formula; space group; theory; remark; result
R-3m RbTbS2(10-14) on R-3m SrGeF6(11-20); -; ML-r²SCAN+rVV10; this method failed a lab check; ideal work of separation (W_sep) 0.45 J m-2
WRbKSe4; P21/m; ML-r²SCAN+rVV10; -; m_h* 1.09 m_e